Estimated by a model fitted to DFT

We ran ML-predicted hybrid DFT (HSE06) on the complex formed by Cd replacing Hf and an interstitial C atom in ZrHfO4 (Pc) (ordered alloy structure) and found that its binding energy (positive if they attract) (Cd_Hf(-2) + C_i(+4) → Cd_Hf–C_i(+2)) is 2.54 eV. We ran ML-predicted hybrid DFT (HSE06) on Pd on Si's site next to Sc on Si's site in diamond cubic Si (Fd-3m) (remark: shallow levels aren't counted) and found that its transition level above valence band (0/-1) is 0.73 eV. When the complex formed by P replacing O and Sr replacing Si in quartz (SiO2) (P3_221) is calculated with ML-hybrid DFT (HSE06) (remark: shallow levels aren't counted), the transition level above valence band (-2/-3) is 6.13 eV. We ran ML-estimated hybrid DFT (HSE06) on Be on Ga's site next to P on Ga's site in zinc-blende GaAs (F-43m) and found that its binding energy (positive if they attract) (Be_Ga(-1) + P_Ga(+1) → Be_Ga–P_Ga(0)) is 0.31 eV. When C on O's site next to Nb on Al's site in alpha-Al2O3 (R-3c) is calculated with ML-hybrid DFT (HSE06), the binding energy (positive if they attract) (C_O(+6) + Nb_Al(+2) → C_O–Nb_Al(+8)) is -3.27 eV. We ran estimated hybrid DFT (HSE06) on Se migration by the vacancy mechanism in C (Fd-3m) (diamond-cubic, on C's site, paired with a vacancy of C, charge -2) and found that its migration barrier is 9.04 eV. We ran surrogate hybrid DFT (HSE06) on the complex formed by Zr replacing Be and a missing O atom in wurtzite BeO (remark: shallow levels aren't counted) and found that its transition level above valence band (-1/-2) is 7.45 eV. We ran estimated hybrid DFT (HSE06) on the complex formed by Al replacing Si and Fe replacing Si in ZrSiO4 (I4_1/amd) and found that its binding energy (positive if they attract) (Al_Si(-1) + Fe_Si(+1) → Al_Si–Fe_Si(0)) is 0.49 eV.